Surrogate-model predictions

Calculations on Im-3m Li(110) on R-3m LaCuO2(11-20) with ML-predicted r2SCAN+rVV10 (remark: this method failed a lab check: work of separation) yield an ideal work of separation of 0.99 J m⁻².
With ML-predicted r2SCAN+rVV10, we obtain for the RbHoS2(0001) [R-3m]/AuBr(001) [P4_2/ncm] interface an ideal work of separation of 0.25 J m⁻².
Calculations on the Li(110)/TaN(001) (rock salt structure) interface with ML-predicted r2SCAN+rVV10 (remark: this method has passed no lab check, and failed one on pairs that react) yield an ideal work of separation of 1.73 J m⁻².
Calculations on the PtIn2(110) [Fm-3m]/NdPt2(110) [Fd-3m] interface with ML-predicted r2SCAN+rVV10 yield an ideal work of separation of 2.43 J m⁻².
Calculations on Pnma PdSi(101) on Pnma TiSi(001) with ML-predicted r2SCAN+rVV10 yield an ideal work of separation of 2.47 J m⁻².
Calculations on the SnS(100) [Pnma]/Sr2NBr(10-14) [R-3m] interface with ML-predicted r2SCAN+rVV10 yield an ideal work of separation of 0.8 J m⁻².
Calculations on the BN(0001) [P6_3/mmc]/Ag2MoO4(111) [Fd-3m] interface with ML-predicted r2SCAN+rVV10 yield an ideal work of separation of 0.38 J m⁻².
With ML-predicted r2SCAN+rVV10, we obtain for the TaTe4(100) [P4/mcc]/PrH2(111) [Fm-3m] interface an ideal work of separation of 1.16 J m⁻².